Calculated results with some random noise added

Compound, Symmetry, System, Theory, Remark, Result
corundum (Al2O3), -, complex of a C_O substitution and zinc substituting for aluminum, approximate HSE06, -, E_B (neutral) 2.71 eV
β-Ga2O3, -, nearest-neighbour configuration of Be at a site normally held by Ga and substitutional N on the O site, approximate HSE06, -, -1/-2 transition level relative to the CBM (downward) 0.9 eV
Rh, Fm-3m, "vacancy-mediated tin diffusion, fcc, on Rh's site, paired with a vacancy of Rh", approximate r2SCAN, -, migration barrier (in all three dimensions) 1.6 eV
monoclinic ZrO2, P21/c, Ta on the Zr sublattice as a nearest neighbour of substitutional Ge on the Zr site, approximate HSE06, -, charge-neutral pair binding energy 1.13 eV
m-HfO2, -, Hf vacancy and Ti occupying one Hf site side by side, approximate HSE06, the host may rearrange around Ti_Hf–v_Hf(-1); Ti_Hf–v_Hf can rearrange into a lower defect; the host may rearrange around v_Hf(-1), association energy for Ti_Hf(0) + v_Hf(-1) → Ti_Hf–v_Hf(-1) 0.41 eV
hexagonal La2O3, -, N in place of one O atom, approximate HSE06, the host may rearrange around N_O(+5); N_O(+5) may not be converged; N_O(+4) may not be converged, ε(+5/+4) measured down from the conduction band edge 4.17 eV
bulk hexagonal BN, -, Mg on B's site next to interstitial H, approximate HSE06, -, transition level above valence band (+1/0) 0.93 eV
molybdenite (MoS2), P63/mmc, missing S atom beside a missing Mo atom, approximate HSE06, v_Mo–v_S(-3) may not be converged, "-2/-3 level, VBM-referenced 1.82 eV"